# Values estimated by a neural network for possibly hypothetical materials

| Formula | Space group | Theory | Result |
|---|---|---|---|
| La₁₄TiCo₉Rh₃ | Cmmm | ML-r²SCAN | bulk over shear modulus 2.83 |
| ScRu₂Y | Fm3̄m | ML-r²SCAN | density 7.82 g/cm³ |